Neural-network predictions for materials that may not exist (not first-principles results).

ML-RPBE run on trigonal Mg1 O6 Pd1 Te1 (P312, #149), (11-20) surface finished: E_ads(N) from RPBE = 1.61 eV
an ML model of the study of adsorption in HSE06 (starting from r²SCAN's structures) run on UPt7Rh2 (C2/m), (100) surface finished: E_ads(H) from HSE06 = -0.60 eV
an ML model of the study of adsorption in HSE06+D4 (starting from r²SCAN+rVV10's structures) run on RbNbPb7S12 (R-3), (0001) surface finished: E_ads of CO (HSE06+D4) = -0.31 eV
an ML model of the study of adsorption in HSE06 (starting from r²SCAN's structures) run on tetragonal Mg₉InAl₂ intermetallic (P4/mmm, #123), (110) surface finished: HSE06 adsorption energy of CO = -0.59 eV
ML-DFT-r2SCAN run on orthorhombic barium magnesium arsenide (Ba₂MgAs₂) (Ibam, #72), (011) surface finished: E_ads of OOH (r2SCAN) = 2.23 eV
ML-RPBE run on cubic Mn₂IrAl intermetallic (F-43m, #216), (100) surface finished: RPBE adsorption energy of CH₃ = 0.53 eV
an ML model of the study of adsorption in HSE06+D4 (starting from r²SCAN's structures) run on rhombohedral potassium lithium copper arsenide (KLi₂Cu₃As₂) (R-3m, #166), (10-17) surface finished: E_ads of CO (HSE06+D4) = -0.70 eV
an ML model of the study of adsorption in HSE06 (starting from r²SCAN+rVV10's structures) run on Ba2RhGa2 (C2/m), (110) surface finished: E_ads(H) from HSE06 = -0.54 eV
ML-RPBE run on orthorhombic Nb₂CuZn₃Ga₂ intermetallic (Fmmm, #69), (001) surface finished: RPBE adsorption energy of OH = -0.59 eV
an ML model of the study of adsorption in HSE06 (starting from r²SCAN's structures) run on monoclinic magnesium zirconium carbide (Mg₃₁ZrC₄₈) (Cm, #8), (001) surface finished: E_ads(H) from HSE06 = -0.32 eV
ML-DFT-r2SCAN run on monoclinic Ce1 Na1 P2 S6 (P2₁, #4), (021) surface finished: S adsorption energy (r2SCAN) = 0.23 eV
ML-DFT-r2SCAN run on hexagonal nickel gallium antimonide (Ni₃GaSb) (P-6m2, #187), (11-22) surface finished: H adsorption energy (r2SCAN) = -0.55 eV
an ML model of the study of adsorption in HSE06 (starting from r²SCAN's structures) run on monoclinic zirconium carbide (Zr₁₀C₉) (C2/c, #15), (111) surface finished: E_ads(H) from HSE06 = -1.19 eV
ML-BEEF-vdW, on RPBE's structures run on orthorhombic lanthanum chromium oxide (La₂Cr₃O₁₂) (Pbcn, #60), (100) surface finished: E_ads(H) from BEEF-vdW = -0.30 eV
ML-RPBE run on tetragonal CoCuBe₂ intermetallic (P4/mmm, #123), (111) surface finished: E_ads(H) from RPBE = -0.55 eV
an ML model of the study of adsorption in HSE06 (starting from r²SCAN's structures) run on tetragonal iron magnesium oxide (Fe₂MgO₄) (I4₁/amd, #141), (100) surface finished: HSE06 adsorption energy of OH = 0.79 eV